Properties predicted by machine learning for real and hypothetical materials (not calculations)

Q: What does ML-r2SCAN+rVV10 give for TiCoSb(100) (F-43m) on a CuInSe<sub>2</sub>(110) (I-42d) substrate (remark: this method failed a lab check)?
A: The work of separation is 1.68 J/m².

Q: What does ML-r2SCAN+rVV10 give for KCl(100) (Fm-3m) on a MgBr<sub>2</sub>(0001) (P-3m1) substrate (remark: this method failed a lab check)?
A: The work of separation is 0.16 J/m².

Task: estimate the ML-r2SCAN+rVV10 result for TaNi<sub>2</sub>(001) (I4/mmm) on an InP(111)B (F-43m) substrate (remark: this method failed a lab check).
Answer: work of separation 3.31 J/m²

Task: estimate the ML-r2SCAN+rVV10 result for Imm2 Cu2SnTe3(101) on R-3m Ge4As2Te7(0001) (remark: this method failed a lab check).
Answer: work of separation 0.39 J/m²

Task: estimate the ML-r2SCAN+rVV10 result for LiGa(110) (Fd-3m) on a Mg<sub>3</sub>Sb<sub>2</sub>(10-11) (P-3m1) substrate (remark: this method failed a lab check).
Answer: work of separation 0.87 J/m²

Q: What does ML-r2SCAN+rVV10 give for CsF(100) (Fm-3m) on a Ni<sub>3</sub>Ge(111) (Pm-3m) substrate (remark: this method failed a lab check)?
A: The work of separation is 0.48 J/m².

Q: What does ML-r2SCAN+rVV10 give for TiSe<sub>2</sub>(0001) (P-3m1) on a ScAlN<sub>2</sub>(100) (Pmc2<sub>1</sub>) [wurtzite (11-20)] substrate (remark: this method failed a lab check)?
A: The work of separation is 0.69 J/m².

Task: estimate the ML-r2SCAN+rVV10 result for Ta<sub>3</sub>Al<sub>2</sub>C(110) (P4<sub>1</sub>32) on a Ba<sub>2</sub>In<sub>2</sub>O<sub>5</sub>(100) (Ima2) substrate (remark: this method failed a lab check).
Answer: work of separation 3.85 J/m²